Properties predicted by machine learning for real and hypothetical materials (not first-principles results).

Crystal, Space group, Theory, Width of the hyperbolic frequency range [eV]
Al3YGe, "C2/m, No. 12", ML-r2SCAN, 0.000
Pd3Tb2Si2, "R3m, No. 160", ML-r2SCAN, 0.000
GaIn2, C2/m, ML-r2SCAN, 0.000
NaTi4C5, "C2/m, No. 12", ML-r2SCAN, 0.002
Ta6MnGa2, P-62m, ML-r2SCAN, 0.000
Ti3MgN2, "P-3m1, No. 164", ML-r2SCAN, 0.000
Ga3Cu4Y2Ge, "P-4m2, No. 115", ML-r2SCAN, 0.000
Rh4Bi13Ag6InZn3, "I4/mmm, No. 139", ML-r2SCAN, 0.000
CrHgTe, "P21/m, No. 11", ML-r²SCAN+rVV10, 0.047
C8H6Br2I3Se6, "Cmcm, No. 63", ML-r²SCAN+rVV10, 0.301
YSi2Zn, Cmcm, ML-r2SCAN, 0.014
AuGa7Zn6GdBa2, "Cm, No. 8", ML-r2SCAN, 0.000
Sc2Rh9In, P4/mmm, ML-r2SCAN, 0.000
CaCr2Au4Ge, R-3m, ML-r2SCAN, 0.000
GaNdTe2, "Cmcm, No. 63", ML-r²SCAN+rVV10, 0.005
Pt2NbTi, "P4/mmm, No. 123", ML-r2SCAN, 0.000